- Ti₁₅Mn₁₅O₃₂ (titanium manganese oxide) (space group No. 216): ML-r²SCAN+U Drude plasma frequency 0.93 eV
- Rb₃PuF₇ (rubidium plutonium fluoride) (space group No. 8): ML-r²SCAN+U+rVV10 B_0 32.6 GPa
- CsBi₃Ge₂As₆O₂₄ (space group No. 147): ML-r²SCAN shear elastic modulus 42.8 GPa
- non-crystalline Si–Y–Ti–O–N (22.8 at.% Si, 14.5 at.% Y, 2 at.% Ti, 39.5 at.% O and 21.2 at.% N): an ML model of a learned potential dens. 3.78 g/cm3
- ordered CsK₀.₅Na₀.₅WSe₄ (space group No. 11): ML-HSE06 estimated band gap 1.89 eV
- Cmcm YSi(111) on P42/nmc HgI2(001): ML-r²SCAN+rVV10 (remark: this method failed a lab check) interfacial work of separation 0.91 J m-2
- MnPt₂O₆ (manganese platinum oxide) (space group No. 58): ML-r²SCAN hole effective mass m_h* 2.78 m₀
- Y₆Al₂GaBi₃O₁₈ (space group No. 14): ML-r²SCAN static relative permittivity 20.8
- Bi(0001)–ML MoSe₂ interface: ML-r²SCAN+rVV10 energy per unit area to separate the interface into unrelaxed slabs 0.29 J m-2
- monolayer GaSe on PdTe2: ML-r²SCAN+rVV10 energy per unit area to separate the interface into unrelaxed slabs 0.25 J m-2
- V₂CuSnSe₄ (vanadium copper tin selenide) (space group No. 111): ML-HSE06 estimated band gap 0.00 eV
- Gd₂Ni₂O₅ (gadolinium nickel oxide) (space group No. 26): ML-r²SCAN+U (remark: without LO-TO splitting) highest optical phonon frequency at Γ 645 1/cm
- MgVF5 (space group C2/c): ML-r²SCAN+U estimated band gap 1.92 eV
- R-3m CaCN2(01-12) on F-43m CdTe(111)B: ML-r²SCAN+rVV10 with HSE06 band edges VBO (CaCN₂ − CdTe) -0.92 eV
- RbCuZrS₃ (rubidium copper zirconium sulfide) (space group No. 63), (021) surface plane: ML-r²SCAN ionization potential 4.18 eV
- OsReON₃ (space group No. 4): ML-r²SCAN estimated band gap 0.00 eV
- GeV₂O₆ (space group No. 2): ML-r²SCAN+U (remark: without LO-TO splitting) highest optical phonon frequency at Γ 826 1/cm
- W(110)/Ga₂O₃(112̄0) (corundum type) interface: ML-r²SCAN+rVV10 (remark: this method failed a lab check) interfacial work of separation 2.73 J m-2
- Sr₄RhTaO₈ (strontium rhodium tantalum oxide) (space group No. 65), N atom occupying an O lattice site (NO): ML-DD-RSH-CAM (remark: further charges may be stable) (0/-) acceptor level above the valence band 1.87 eV
- Be₂(BO₃)F (space group No. 167): ML-r²SCAN hole effective mass m_h* 2.43 m₀
- K₂USbO₆ (space group No. 2): ML-HSE06 estimated band gap 3.46 eV
- Sc₂MoO₆ (scandium molybdenum oxide) (space group No. 82): ML-r²SCAN electron band mass 4.0 m₀
- Mo₈Si₁₅Sb(001) slab (space group No. 99): an ML model of the study of adsorption in HSE06+D4 (starting from r²SCAN+rVV10's structures) HSE06+D4 adsorption energy of oxygen 0.02 eV
- intermetallic Sr₂Pd₉Al₁₆ (space group No. 71): ML-r²SCAN formation energy -0.73 eV/atom